Approximate values from a learned model for possibly hypothetical materials

[ML-r²SCAN+rVV10] Os(0001)/B-terminated ReB2(0001) (remark: this method failed a lab check): Young–Dupré contact angle = 86 degrees
[ML-r²SCAN+rVV10] CuPd(110)/Ta2O5(100) (remark: this method failed a lab check): Young–Dupré contact angle = 118 degrees
[ML-r²SCAN+rVV10] Ta(110)/LaGaO3(120) (remark: this method failed a lab check): Young–Dupré contact angle = 98 degrees
[ML-r²SCAN+rVV10] Bi(0001)/Zr-terminated SrZrO3(101) (remark: this method failed a lab check): Young–Dupré contact angle = 68 degrees
[ML-r²SCAN+rVV10] Sb(0001)/SrHfO3(001) (remark: this method failed a lab check): Young–Dupré contact angle = 60 degrees
[ML-r²SCAN+rVV10] Al3Sc(111)/graphite-type C(0001) (remark: this method failed a lab check): Young–Dupré contact angle = 137 degrees
[ML-r²SCAN+rVV10] Ag(111) on MgF2(101) (rutile structure) (remark: this method failed a lab check): Young–Dupré contact angle = 130 degrees
[ML-r²SCAN+rVV10] Tl(0001)/MgF2(110) (remark: this method failed a lab check): Young–Dupré contact angle = 102 degrees
[ML-r²SCAN+rVV10] Au(111)/WO3(010) (remark: this method failed a lab check): Young–Dupré contact angle = 132 degrees
[ML-r²SCAN+rVV10] W(110)/C49-type TiSi2(010) (remark: this method failed a lab check): Young–Dupré contact angle = 83 degrees
[ML-r²SCAN+rVV10] Ti(0001)/CaCO3(10−14) (remark: this method failed a lab check): Young–Dupré contact angle = 112 degrees
[ML-r²SCAN+rVV10] Ta(110)/Zr-terminated ZrB2(0001) (remark: this method failed a lab check): Young–Dupré contact angle = 55 degrees
[ML-r²SCAN+rVV10] K(110)/HfSi2(101) (remark: this method failed a lab check): Young–Dupré contact angle = 0 degrees
[ML-r²SCAN+rVV10] Au(001)/Ga-terminated Ti2GaC(0001) (remark: this method failed a lab check): Young–Dupré contact angle = 9 degrees
[ML-r²SCAN+rVV10] Ga(010)/Zr-terminated Zr2SnC(0001) (remark: this method failed a lab check): Young–Dupré contact angle = 0 degrees
[ML-r²SCAN+rVV10] In(101)/YOF(0001) (remark: this method failed a lab check): Young–Dupré contact angle = 112 degrees
[ML-r²SCAN+rVV10] Al(001) on SiO2(001) (α-cristobalite structure) (remark: this method failed a lab check): Young–Dupré contact angle = 67 degrees
[ML-r²SCAN+rVV10] Rh(001) on In2O3(01−12) (corundum structure) (remark: this method failed a lab check): Young–Dupré contact angle = 106 degrees
[ML-r²SCAN+rVV10] Pt(111)/Ti-terminated Ti5Si3(0001) (remark: this method failed a lab check): Young–Dupré contact angle = 1 degrees
[ML-r²SCAN+rVV10] Au(111) on SnO(001) (litharge structure) (remark: this method failed a lab check): Young–Dupré contact angle = 100 degrees
[ML-r²SCAN+rVV10] Mo(110) on NiGe(210) (MnP structure) (remark: this method failed a lab check): Young–Dupré contact angle = 88 degrees
[ML-r²SCAN+rVV10] Cu(001)/Cu2O(111) (remark: this method failed a lab check): Young–Dupré contact angle = 85 degrees
[ML-r²SCAN+rVV10] Li(110) on N-ended TaN(10−12) (tungsten carbide structure) (remark: this method failed a lab check): Young–Dupré contact angle = 0 degrees
[ML-r²SCAN+rVV10] RuAl(110)/ZrN(110) (remark: this method failed a lab check): Young–Dupré contact angle = 74 degrees
[ML-r²SCAN+rVV10] Ni(111) on TiB(210) (FeB structure) (remark: this method failed a lab check): Young–Dupré contact angle = 26 degrees
[ML-r²SCAN+rVV10] Cu(111) on YOF(0001) (rhombohedral oxyfluoride structure) (remark: this method failed a lab check): Young–Dupré contact angle = 140 degrees
[ML-r²SCAN+rVV10] Ru(0001)/SrO(001) (remark: this method failed a lab check): Young–Dupré contact angle = 134 degrees
[ML-r²SCAN+rVV10] TiAl(101)/KCl(001) (remark: this method failed a lab check): Young–Dupré contact angle = 146 degrees
[ML-r²SCAN+rVV10] Cu(111)/ReB2(10−10) (remark: this method failed a lab check): Young–Dupré contact angle = 2 degrees
[ML-r²SCAN+rVV10] Al3Sc(111)/MoB(112) (remark: this method failed a lab check): Young–Dupré contact angle = 0 degrees
[ML-r²SCAN+rVV10] Sn(100)/TaN-terminated Ta2N(11−21) (remark: this method failed a lab check): Young–Dupré contact angle = 0 degrees
[ML-r²SCAN+rVV10] Pd(111)/HfN(001) (remark: this method failed a lab check): Young–Dupré contact angle = 3 degrees